Machine-learning estimates, not calculations

With ML-predicted HSE06 hybrid DFT, we obtain for Cd on Ga's site next to Nb on Ga's site in wurtzite GaN (space group P63mc) a binding energy of the complex for neutral pair from neutral constituents (> 0 is attractive) of 2.92 eV.